# Estimates from a network trained on simulations (not calculations)

ML-r2SCAN on a learned potential's paths predicts that vacancy-mediated Zn self-diffusion in monoclinic Zn₁₂In₇Sn₁₅ [C2/c] (path: the easiest) has a migration energy ΔE_m of 0.7 eV.
ML-r2SCAN on a learned potential's paths predicts that O migration by the vacancy mechanism in Ti3ZrO8 [P31c] (charge: -2, path: the easiest) has a migration energy ΔE_m of 0.7 eV.
ML-r2SCAN+rVV10 on a learned potential's paths gives P migration by the interstitial mechanism in LaCo8P5 [Pmmn] (charge: 2, path: the easiest) a migration energy ΔE_m of 1.4 eV.
ML-HSE06 on a learned potential's paths gives interstitial Ge (Geᵢ) diffusion in cubic GeAs₄S₈ [F4̄3m] (ion charge: 3, path: the easiest) a migration energy ΔE_m of 0.6 eV.
ML-r2SCAN on a learned potential's paths predicts that interstitial Pt (Ptᵢ) diffusion in monoclinic MnPtTe₄ [C2/m] (path: the easiest) has a migration energy ΔE_m of 0.9 eV.
ML-HSE06 on a learned potential's paths gives interstitial Sr (Srᵢ) diffusion in trigonal SrRu₂O₆ [P3̄1m] (ion charge: 2, path: the easiest) a migration energy ΔE_m of 0.9 eV.
ML-r2SCAN on a learned potential's paths gives vacancy-mediated N self-diffusion in orthorhombic Zr₃AgN [Cmcm] (path: the easiest) a migration energy ΔE_m of 2.5 eV.
ML-HSE06 on a learned potential's paths gives vacancy-mediated Sc self-diffusion in orthorhombic ScVO₄ [Cmcm] (ion charge: 3, path: the easiest) a migration energy ΔE_m of 1.8 eV.